Estimated by a model fitted to DFT

| Crystal | Symmetry | System | Method | Long-range migration barrier [eV] |
|---|---|---|---|---|
| HfO2 | P21/c | Au_i, q = +2, monoclinic | ML-estimated r2SCAN | 3.21 |